Machine-learning estimates, not calculations

estimated HSE06 predicts that a single Sn atom replacing Hf paired with a single Cu interstitial at nearest-neighbour distance in polar orthorhombic HfO2 has an association energy for Sn_Hf(0) + Cu_i(+1) → Sn_Hf–Cu_i(+1) of 0.21 eV.
surrogate HSE06 gives Li on Zn's site next to Te on O's site in crystalline InGaZnO4, with Ga and Zn ordered in rows (remark: shallow levels aren't counted) a 0/-1 level below the conduction band minimum of 1.14 eV.
ML-estimated HSE06 gives substitutional Nb on the Al site directly beside a single O vacancy in alpha-Al2O3 (remark: shallow levels aren't counted) a ε(0/-1) referenced to the valence band edge of 6.44 eV.
ML-predicted HSE06 gives Sr occupying one Ge site and the Si-on-Ge substitution on neighbouring sites in diamond-cubic Ge (Fd-3m) (remark: shallow levels aren't counted) a -1/-2 charge-state transition energy above the VBM of 0.56 eV.
estimated HSE06 gives Si occupying one N site next to Ca occupying one Si site in β-Si3N4 (remark: shallow levels aren't counted) a location of ε(+3/+1) above the valence band edge of 1.38 eV.
estimated HSE06 gives F on As's site next to N on As's site in zinc-blende BAs a fixed-charge binding energy for F_As(+2) + N_As(0) → F_As–N_As(+2) of 0.52 eV.
ML-predicted HSE06 predicts that a complex of W substituting for Ce and an extra, interstitial Li atom in ceria (CeO2) (Fm-3m) (remark: shallow levels aren't counted) has a +2/+1 charge-state transition energy above the VBM of 2.94 eV.
surrogate HSE06 predicts that an interstitial N atom in the first coordination shell of Y on the Ca sublattice in fluorite CaF2 (remark: shallow levels aren't counted) has a location of ε(+3/+2) above the valence band edge of 1.85 eV.
ML-estimated HSE06 predicts that a nearest-neighbor pair of yttrium replacing a hafnium atom and antimony replacing a zirconium atom in HfZrO4 (Pc) (an ordered alloy) has a pair binding energy for a Fermi level at the host's own trapped hole's level of 0 eV.
estimated HSE06 predicts that the C interstitial as a nearest neighbour of substitutional Si on the In site in bixbyite In2O3 (Ia-3) (remark: shallow levels aren't counted) has a E(+3/+1) − E_VBM of 2.24 eV.
ML-predicted HSE06 predicts that a complex of gallium at a germanium site and a Cl_i interstitial in quartz-type GeO2 (remark: shallow levels aren't counted) has a thermodynamic +1/0 level above the valence band of 0.6 eV.
estimated HSE06 predicts that a nearest-neighbor pair of Si replacing a C atom and In at a C site in 4H-SiC (P63mc) (remark: shallow levels aren't counted) has a position of the 0/-1 level above the VBM of 1.92 eV.
ML-predicted HSE06 predicts that the Cl interstitial with charge -1 in MoS2 (P63/mmc) (bulk 2H) has a migration barrier of 0.96 eV.
estimated HSE06 gives a single Mn interstitial paired with the H interstitial at nearest-neighbour distance in anatase TiO2 a complex binding energy for total charge +5 of -0.19 eV.
estimated r2SCAN predicts that mobile interstitial Al in the +1 charge state in In0.5Ga0.5As, with In and Ga in alternate (001) planes (the real alloy is mostly random) has a rate-limiting migration barrier of 1.03 eV.
ML-HSE06 predicts that a titanium atom occupying a gallium site beside beryllium at a gallium site in wurtzite GaN (P63mc) has a binding energy (positive if they attract) (between neutral defects) of 3.04 eV.
ML-predicted HSE06 gives P in place of one O atom beside In at a Ga site in β-Ga2O3 a neutral binding energy of -0.07 eV.
surrogate HSE06 gives W substituting for Zr immediately neighbouring the Si-on-Zr substitution in monoclinic ZrO2 (remark: shallow levels aren't counted) a -1/-2 charge-state transition energy above the VBM of 4.81 eV.
estimated HSE06 gives Nb on the Si sublattice with S on the O sublattice as its nearest neighbour in α-quartz SiO2 a binding energy (positive if they attract) (Nb_Si(0) + S_O(0) → Nb_Si–S_O(0)) of 0.65 eV.
ML-predicted HSE06 gives Ca on La's site next to Y on La's site in hexagonal La2O3 (P-3m1) (remark: shallow levels aren't counted) a location of ε(0/-1) above the valence band edge of 0.72 eV.
ML-estimated HSE06 predicts that the Ge_Zn–V_Zn complex [-2] in ZnS (F-43m) (zinc-blende) has a migration barrier of 1.78 eV.
ML-estimated HSE06 predicts that the F_i defect immediately neighbouring a single As atom replacing N in c-BN (remark: shallow levels aren't counted) has a 0/-1 level relative to the VBM of 2.22 eV.
ML-predicted HSE06 predicts that a complex of substitutional As on the C site and Li at an interstitial site at nearest-neighbour separation in C (Fd-3m) has a pair binding energy for a Fermi level at the conduction band's bottom of 3.06 eV.
ML-estimated HSE06 predicts that interstitially diffusing S [+4] in rutile SnO2 has a diffusion barrier of 1.69 eV.